Approximate values from a learned model for materials that may not exist (not calculations).

ML-r2SCAN meta-GGA predicts that crystalline WMnC2 on amorphous HfO2 (remark: a learned potential made the glass) has an unrelaxed work of separation of 1.48 J/m2.
ML-r2SCAN meta-GGA predicts that the HfO2/largely disordered Nb3Be interface, with 2 interfacial O atoms per nm² (remark: a learned potential made the glass) has an unrelaxed work of separation of 3.30 J/m2.
ML-r2SCAN meta-GGA predicts that the SiO2/largely disordered Sb3Ir interface (remark: a learned potential made the glass) has an unrelaxed work of separation of 0.07 J/m2.
ML-r2SCAN meta-GGA gives the Al2O3/Y3Ir interface (remark: a learned potential made the glass) an unrelaxed work of separation of 3.21 J/m2.
ML-r2SCAN meta-GGA gives the Al2O3/Zr3W interface, with 2 interfacial O atoms per nm² (remark: a learned potential made the glass) an unrelaxed work of separation of 3.29 J/m2.
ML-r2SCAN meta-GGA gives crystalline TiYC2 on amorphous ZrO2 (remark: a learned potential made the glass) an unrelaxed work of separation of 3.99 J/m2.
ML-r2SCAN meta-GGA predicts that Ta3La on amorphous HfO2 (remark: a learned potential made the glass) has an unrelaxed work of separation of 2.60 J/m2.
ML-r2SCAN meta-GGA predicts that the SiO2/NbGa interface (remark: a learned potential made the glass) has an unrelaxed work of separation of 0.41 J/m2.
ML-r2SCAN meta-GGA gives crystalline Zr3TiN4 on amorphous Al2O3 (remark: a learned potential made the glass) an unrelaxed work of separation of 1.63 J/m2.
ML-r2SCAN meta-GGA predicts that crystalline WYN2 on amorphous Al2O3 (remark: a learned potential made the glass) has an unrelaxed work of separation of 1.85 J/m2.
ML-r2SCAN meta-GGA predicts that Al3Rh on amorphous HfO2 (remark: a learned potential made the glass) has an unrelaxed work of separation of 2.03 J/m2.
ML-r2SCAN meta-GGA gives largely disordered Ti3Y on amorphous HfO2 (remark: a learned potential made the glass) an unrelaxed work of separation of 4.41 J/m2.
ML-r2SCAN meta-GGA gives the HfO2/crystalline Tc3Ca interface (remark: a learned potential made the glass) an unrelaxed work of separation of 3.35 J/m2.
ML-r2SCAN meta-GGA predicts that the HfSiO4/W3Lu interface (remark: a learned potential made the glass) has an unrelaxed work of separation of 2.37 J/m2.
ML-r2SCAN meta-GGA gives ZrTa on amorphous HfSiO4 (remark: a learned potential made the glass) an unrelaxed work of separation of 2.61 J/m2.
ML-r2SCAN meta-GGA predicts that the HfSiO4/crystalline TaRu interface, with 4.5 interfacial O atoms per nm² (remark: a learned potential made the glass) has an unrelaxed work of separation of 1.80 J/m2.